Surrogate-model predictions

Na2Te(110) on top of LaSb5O12(10-14) was studied in ML-predicted r²SCAN+rVV10, where its work of separation W_sep equals 0.89 J m-2.
Within ML-predicted r²SCAN+rVV10, the Ti-terminated Ti3AlC2(0001) (312 MAX structure)–Be(0001) interface (remark: this method has passed no lab check, and failed one on pairs that react) is found to have a work of separation W_sep of 4.28 J m-2.
Within ML-predicted r²SCAN+rVV10, Li3N(11-20) on top of Ge2ON2(110) is found to have a work of separation W_sep of 2.78 J m-2.
Within ML-predicted r²SCAN+rVV10, R-3m Ba3P2O8(0001) on Fm-3m K2Se(111) is found to have a work of separation W_sep of 0.81 J m-2.
TiGa3(101) on top of trigonal SiO2(10-10) was studied in ML-predicted r²SCAN+rVV10 (remark: this method failed a lab check: work of separation), where its work of separation W_sep equals 2.61 J m-2.
Within ML-predicted r²SCAN+rVV10, Pm-3m LaSn3(100) on Fd-3m YIr2(100) is found to have a work of separation W_sep of 2.81 J m-2.
Within ML-predicted r²SCAN+rVV10, NbC(100) on top of YCu5(0001) is found to have a work of separation W_sep of 2.51 J m-2.
Ia-3 Dy2O3(110) on Fm-3m LiCl(100) was studied in ML-predicted r²SCAN+rVV10, where its work of separation W_sep equals 0.69 J m-2.
Within ML-predicted r²SCAN+rVV10, WSi2(001) on top of Ba2ZnBi2(010) (remark: this method failed a lab check: work of separation) is found to have a work of separation W_sep of 1.25 J m-2.
P63/mmc GaS(0001) on I41/amd CaCrO4(110) was studied in ML-predicted r²SCAN+rVV10, where its work of separation W_sep equals 0.25 J m-2.
Mo(100) on top of ThTe(100) was studied in ML-predicted r²SCAN+rVV10, where its work of separation W_sep equals 3.66 J m-2.
F-43m CuI(110) on I-42d CdSiAs2(101) was studied in ML-predicted r²SCAN+rVV10, where its work of separation W_sep equals 0.38 J m-2.
Within ML-predicted r²SCAN+rVV10, KH(110) on top of Mg2Ge(110) is found to have a work of separation W_sep of 0.83 J m-2.
I4/mmm NbGa3(101) on Fm-3m Pd(100) was studied in ML-predicted r²SCAN+rVV10, where its work of separation W_sep equals 3.94 J m-2.
Pd(111) on top of Ag2GeO3(010) was studied in ML-predicted r²SCAN+rVV10 (remark: this method failed a lab check: work of separation), where its work of separation W_sep equals 1.82 J m-2.
Within ML-predicted r²SCAN+rVV10, P42/mnm V8N(100) on Pm-3m NbO(110) is found to have a work of separation W_sep of 3.25 J m-2.
ZrNi3(0001) on top of OsP2(010) was studied in ML-predicted r²SCAN+rVV10 (remark: this method failed a lab check: work of separation), where its work of separation W_sep equals 3.43 J m-2.
NbO(110) on top of TiO2(110) (P4_2/mnm) was studied in ML-predicted r²SCAN+rVV10 (remark: this method failed a lab check: work of separation), where its work of separation W_sep equals 1.66 J m-2.
P21/c As2Se3(010) on Pm-3m BaZrO3(100) was studied in ML-predicted r²SCAN+rVV10, where its work of separation W_sep equals 0.46 J m-2.
Within ML-predicted r²SCAN+rVV10, PdGa(111) on top of ThRh3(111) is found to have a work of separation W_sep of 3.19 J m-2.
P4/mcc NbTe4(100) on Fm-3m Ir(111) was studied in ML-predicted r²SCAN+rVV10, where its work of separation W_sep equals 1.68 J m-2.
TbN(100) on top of ScAlO3(100) was studied in ML-predicted r²SCAN+rVV10, where its work of separation W_sep equals 1.47 J m-2.
Within ML-predicted r²SCAN+rVV10, GaSb(111)A on top of wurtzite CuI(0001)B is found to have a work of separation W_sep of 0.85 J m-2.
Within ML-predicted r²SCAN+rVV10, R-3m B13C2(0001) on P21/c MoO2(10-1) is found to have a work of separation W_sep of 3.97 J m-2.